Please note that all values here are machine-learned estimates of the indicated method's results, not actual calculations or measurements. Some random noise has been added.

As for Bi(0001) in contact with Pd2Si(10-11) (Fe2P structure) across an interface containing Zr at 1.12 monolayer coverage (remark: not checked against measurements), the impurity-modified work of separation with estimated r2SCAN comes out at 2.0 J/m².
Checked the estimated r2SCAN relaxed separation energy per unit area for the Cd(0001)/B-ended aluminium diboride-type AlB2(0001) boundary decorated with 11.0 S atoms per square nanometre (remark: not checked against measurements) and got 0.1 J/m².
Based on estimated r2SCAN+rVV10, the film-substrate work of separation (including relaxation, with the impurity remaining on the surface where it is more stable) for an interface holding Cl at 0.78 monolayer coverage between Zn(0001) and Ti-ended 211 MAX-type Ti2AlC(0001) (remark: this method has passed no lab check, and failed one on pairs that react) is estimated at 0.48 J/m².
Evaluating the relaxed work of separation (impurity left on the energetically preferred surface) for the Bi(0001)-on-B-ended aluminium diboride-type HfB2(0001) interface carrying O at a dose of 7.2e14 cm^-2 (remark: this method has passed no lab check, and failed one on pairs that react) with estimated r2SCAN+rVV10 gives 1.00 J/m2.
The relaxed adhesion energy (work per area to split the interface, minimized over which surface keeps the impurity) for SnO2(101) (rutile structure) coated with Cu(111), with 13.5 atoms/nm² of Mn at the boundary (remark: this method failed a lab check: a work of adhesion's change between two substrates), according to estimated r2SCAN+rVV10, is 3.3 J/m2.
Note on an overlayer of TiN(001) on fluorite-type CaF2(110) with Mn at an areal density of 6.0 nm^-2 at the buried interface (remark: this method failed a lab check: a work of adhesion's change between two substrates): work of adhesion (energy per area to part the interface into relaxed surfaces, leaving the impurity where the energy is lower) with estimated r2SCAN+rVV10 is about 1.0 J/m².
Within estimated r2SCAN, the relaxed work of separation (impurity left on the energetically preferred surface) for Ru(0001) on B-ended HfB2(0001) (aluminium diboride structure) with a sheet density of 1.0e15 O atoms per cm² where the two meet (remark: not checked against measurements) comes to 0.9 J/m².
The estimated r2SCAN number for the work of separation (relaxed separated slabs minus the joined interface, per unit area, with the impurity on its preferred side) of TiAl(101)/rock salt-type CaO(001) with B impurities at 1.0e15 cm⁻² between film and substrate (remark: not checked against measurements) is about 1.06 J/m².
Modelling the NiAl(110)/Sc2O3(110) (bixbyite structure) interface with 3/4 ML of H (remark: this method failed a lab check: a work of adhesion's change between two substrates) with estimated r2SCAN+rVV10, one finds that the film-substrate work of separation (including relaxation, with the impurity remaining on the surface where it is more stable) is 0.9 J/m2.
Here the work of separation (relaxed, with the impurity staying on whichever surface gives the lower energy) for In(101) on Mo2N(100) (anti-anatase structure) with F impurities at 3.0e14 cm⁻² trapped beneath the film (remark: this method has passed no lab check, and failed one on pairs that react) is given by estimated r2SCAN+rVV10 as 1.6 J/m².
Evaluating the separation energy per unit area (after relaxation, impurity kept on the side that minimizes the energy) for the interface between TiAl(101) and BeAl2O4(101) (olivine structure) containing 11.5 atoms/nm² of F (remark: this method failed a lab check: a work of adhesion's change between two substrates) with estimated r2SCAN+rVV10 gives 0.7 J/m2.
If estimated r2SCAN+rVV10 is used for a film of Ir(001) on TiN(001) (rock salt structure) with 5.0 atoms of Ti per square nanometre at the interface (remark: this method has passed no lab check, and failed one on pairs that react), the resulting relaxed work of separation (cost per unit area of detaching the film, with the impurity on the more favourable face) is about 3.1 J/m2.
Evaluating the impurity-modified work of separation for the Ni(001)/baddeleyite-type HfO2(-111) interface after the addition of Cl impurities at 1.4e15 cm⁻² (remark: this method failed a lab check: a work of adhesion's change between two substrates) with estimated r2SCAN+rVV10 gives 0.81 J/m2.
The short answer is that the estimated r2SCAN relaxed work of separation for a film of Nb(110) on ZrO2(101) (tetragonal zirconia structure) with an amount of H equivalent to 0.33 ML at the interface (remark: not checked against measurements) is 1.23 J/m2.
With estimated r2SCAN, the relaxed separation energy per unit area for Cd(0001) in contact with Ti2N(110) (anti-rutile structure) across an interface containing 1.43 ML of H (remark: not checked against measurements) is 0.50 J/m2.
The table lists the estimated r2SCAN+rVV10 film-substrate work of separation (including relaxation, with the impurity remaining on the surface where it is more stable) for an interface holding Ti impurities at 6.8e14 cm⁻² between In(101) and ZrO2(001) (tetragonal zirconia structure) (remark: this method failed a lab check: a work of adhesion's change between two substrates) as 1.6 J/m2.
The predicted relaxed interfacial work of separation for the interface between Cu(111) and IrO2(101) (rutile structure) containing C at a dose of 1.4e15 cm^-2 (remark: not checked against measurements), using estimated r2SCAN, is about 0.8 J/m2.
Evaluating the relaxed work of separation (impurity left on the energetically preferred surface) for a layer of Bi(0001) on a substrate of wurtzite-type AlN(10-10) with O impurities at 8.3e14 cm⁻² sandwiched between them (remark: not checked against measurements) with estimated r2SCAN gives 1.33 J/m².
